Machine-learning estimates, not calculations

* Si-I, Ag on Si's site next to interstitial Na: estimated HSE06 neutral complex dissociation energy 1.14 eV